{"formula": "Al0.6875Ga0.3125P/InP on GaAs0.75P0.25(001)", "xc": "ML-HSE06 + spin-orbit coupling", "remark": "this method failed a lab check", "E_v(first layer) - E_v(second layer) [eV]": -0.49}
{"formula": "junction between In0.25Ga0.75As0.0625Sb0.9375 and GaPSb (Sb fraction 0.5625) grown on InAs0.4375P0.5625(110)", "xc": "ML-HSE06 + spin-orbit coupling", "remark": "this method failed a lab check", "E_v(first layer) - E_v(second layer) [eV]": 0.45}
{"formula": "junction between In0.0625Al0.25Ga0.6875N and AlN grown on Al0.1875Ga0.8125N(0001)", "xc": "ML-HSE06 + spin-orbit coupling", "remark": "this method failed a lab check", "E_v(first layer) - E_v(second layer) [eV]": 0.47}
{"formula": "Ge/Si0.8125Ge0.1875 on Si0.5Ge0.5(001)", "xc": "ML-HSE06 + spin-orbit coupling", "remark": "this method failed a lab check", "E_v(first layer) - E_v(second layer) [eV]": 0.70}
{"formula": "ZnS0.3125Te0.6875/InAs0.4375P0.5625 on In0.75Al0.25As(001)", "xc": "ML-HSE06 + spin-orbit coupling", "remark": "this method failed a lab check", "E_v(first layer) - E_v(second layer) [eV]": 0.03}
{"formula": "junction between SiSn (Sn fraction 0.03125) and SiSn (Sn fraction 0.125) grown on Ge(110)", "xc": "ML-HSE06 + spin-orbit coupling", "remark": "this method failed a lab check", "E_v(first layer) - E_v(second layer) [eV]": -0.10}
{"formula": "In0.1875Al0.5625Ga0.25N/Al0.5625Ga0.4375N on In0.25Al0.125Ga0.625N(10−10)", "xc": "ML-HSE06 + spin-orbit coupling", "remark": "this method failed a lab check", "E_v(first layer) - E_v(second layer) [eV]": 0.06}
{"formula": "junction between In0.375Ga0.625As0.8125P0.1875 and Al0.8125Ga0.1875As0.8125P0.1875 grown on GaAs(110)", "xc": "ML-HSE06 + spin-orbit coupling", "remark": "this method failed a lab check", "E_v(first layer) - E_v(second layer) [eV]": 0.61}